Task: estimate the ML-r2SCAN+rVV10 result for double-layer Zr5P2S4 (remark: this method failed a lab check).
Answer: work of separation 0.374 J/m²

Task: estimate the ML-r2SCAN+rVV10 result for Hf(0001) on top of γ-LiAlO2-structured LiAlO2(100) (remark: this method failed a lab check).
Answer: work of separation 1.19 J/m²